ML-DFT-r2SCAN predicts that Cr2N [I4_1/amd] has a phonon-limited resistivity at 300 K of 50 μΩ cm.